Neither calculated nor measured, every value below is a machine-learned model's estimate of what the named method would find. Some random noise has been added.

Method: ML-predicted HSE06; property: pair binding energy (energy of the isolated neutral defects minus that of the neutral pair); structure: the Sb_W substitutional defect and the Mo_W substitutional defect on neighbouring sites in bulk 2H-WSe2; value: about 0.4 eV.
The ML-predicted HSE06 pair dissociation energy (energy needed to split the neutral pair into isolated neutral defects) for the 1NN complex of Sr on the Hf sublattice with one P atom in place of a host O atom in HfSiO4 is 2.5 eV.
Next is the Mo adatom and Sb occupying one Se site on neighbouring sites in monolayer WSe2, where ML-predicted HSE06 puts the pair dissociation energy (energy needed to split the neutral pair into isolated neutral defects) at about 1.8 eV.
We consider S at an interstitial site and the Sr_Zn substitutional defect in adjacent positions in the ZnTe lattice, for which the ML-predicted HSE06 defect binding energy (pair and separate parts all uncharged, positive means bound) is about 0.89 eV.
The ML-predicted HSE06 functional places the defect-pair binding energy for the first-neighbour pair formed by the Ti_i defect and Zr substituting for In in InP (F-43m) (remark: all defects neutral) at 0.7 eV.
The entry for one Hf atom in place of a host Ga atom and a vacant Sb site side by side in GaSb (F-43m) records the ML-predicted HSE06 neutral complex binding energy as about 1.8 eV.
As for H on the S sublattice and the Ga_W substitutional defect in adjacent positions in the bulk 2H-WS2 lattice, the neutral-pair binding energy (positive when the pair is more stable than its separate neutral parts) with ML-predicted HSE06 comes out at about 1.3 eV.
We consider Te substituting for O with a single Cl atom replacing O as its nearest neighbour in Al2O3 (R-3c) (remark: all defects neutral), for which the ML-predicted HSE06 pair binding energy is about 0.34 eV.
